Estimates for ideal, clean interfaces

| Crystal | Method | Remark | Work of separation [J/m²] |
|---|---|---|---|
| CoB (210)/CaP (101̄0) junction | ML-estimated r²SCAN+rVV10 | this method failed a lab check: work of separation | 2.14 |
| I4/mcm Cr5B3(001) on P213 PtAl(100) | ML-estimated r²SCAN+rVV10 | - | 4.19 |
| Ta₅N₆ (0001)/SrMg (111) junction | ML-estimated r²SCAN+rVV10 | - | 2.18 |
| Th (100)/polar orthorhombic ZrO₂ (110) junction | ML-estimated r²SCAN+rVV10 | this method failed a lab check: work of separation | 1.91 |
| Pd₃Sn (110)/YbSi₂ (101̄1) junction | ML-estimated r²SCAN+rVV10 | - | 3.11 |
| TaSi₂ (0001)/Sb₂Te₂Se (0001) junction | ML-estimated r²SCAN+rVV10 | this method failed a lab check: work of separation | 0.89 |
| TiAl(101) on IrO2(101) (rutile structure) | ML-estimated r²SCAN+rVV10 | this method has passed no lab check, and failed one on pairs that react | 5.21 |
| P63/mmc MnAs(10-10) on P6/mmm LaCu2(0001) | ML-estimated r²SCAN+rVV10 | - | 1.97 |
| P6422 TaSi2(10-10) on P41212 Ti5Si4(101) | ML-estimated r²SCAN+rVV10 | - | 3.77 |
| NdPt₂ (111)/Ta (100) junction | ML-estimated r²SCAN+rVV10 | - | 3.99 |
| R32 Ni3S2(21-31) on F-43m CdS(110) | ML-estimated r²SCAN+rVV10 | this method failed a lab check: work of separation | 0.44 |
| Rh (111)/Ti₂O (011̄1) junction | ML-estimated r²SCAN+rVV10 | - | 5.12 |
| CaS (100)/CdCl₂ (0001) junction | ML-estimated r²SCAN+rVV10 | - | 0.24 |
| Ta₃AlC₂ (0001)/ScSe (100) junction | ML-estimated r²SCAN+rVV10 | - | 2.16 |
| Fm-3m CoSi2(111) on Pnnm Zr2Se(010) | ML-estimated r²SCAN+rVV10 | - | 3.39 |
| R32 Ni3S2(10-11) on R32 Ni3Se2(01-12) | ML-estimated r²SCAN+rVV10 | - | 0.9 |
| ZrMo₂ (100)/AcOCl (001) junction | ML-estimated r²SCAN+rVV10 | this method failed a lab check: work of separation | 0.81 |
| NbIr (101)/Sr₃SnO (110) junction | ML-estimated r²SCAN+rVV10 | - | 1.43 |
| ScSb (100)/ScGe₂ (010) junction | ML-estimated r²SCAN+rVV10 | - | 1.44 |
| Pt₂Ge (101̄0)/Ti₅Si₄ (101) junction | ML-estimated r²SCAN+rVV10 | - | 4.01 |
| Nb₆C₅ (110)/hexagonal C (0001) junction | ML-estimated r²SCAN+rVV10 | - | 1.02 |
| P63/m Nb3S4(10-10) on Pm-3m LaCd(110) | ML-estimated r²SCAN+rVV10 | - | 1.84 |
| TaGe₂ (101̄1)/BaO (100) junction | ML-estimated r²SCAN+rVV10 | this method failed a lab check: work of separation | 0.86 |
| CdSnAs₂ (110)/InGaAs₂ (100) [zincblende (110)] junction | ML-estimated r²SCAN+rVV10 | - | 1.43 |
| P63/mmc Ti2AlC(0001) on R-3m B6P(0001) | ML-estimated r²SCAN+rVV10 | this method failed a lab check: work of separation | 5.8 |
| I4/mcm Hf2Si(001) on Fm-3m Fe3Al(100) | ML-estimated r²SCAN+rVV10 | - | 4.62 |
| P-421c Pd4Se(110) on R-3m Bi2Te2S(0001) | ML-estimated r²SCAN+rVV10 | this method failed a lab check: work of separation | 1.55 |
| TiAlN₂ (001) [rock salt (100)]/Ti₃Al (0001) junction | ML-estimated r²SCAN+rVV10 | - | 3.03 |
| ThSe (100)/V (111) junction | ML-estimated r²SCAN+rVV10 | - | 2.38 |
| Sr₂Nb₂O₇ (010)/Gd₃BiO₃ (100) junction | ML-estimated r²SCAN+rVV10 | - | 1.1 |
| P-3m1 TiSe2(0001) on P-6m2 WC(10-10) | ML-estimated r²SCAN+rVV10 | - | 0.42 |
| CuPd (110)–ZnTiO₃ (101̄4) interface | ML-estimated r²SCAN+rVV10 | this method failed a lab check: a work of adhesion's change between two substrates | 1.18 |